According to an ML model of an optimally tuned hybrid with spin-orbit coupling, Al21In8Sb2Se31 (P-1) has an estimated band gap of 1.37 eV.
At the ML-HSE06 level, Cs4Cl3F (Cmmm) shows an estimated band gap of 6.20 eV.
At the ML-HSE06 level, AlIrO4 (I41md) shows an estimated band gap of 0.95 eV.
According to ML-HSE06, CaB2S4 (Pbcn) has an estimated band gap of 3.58 eV.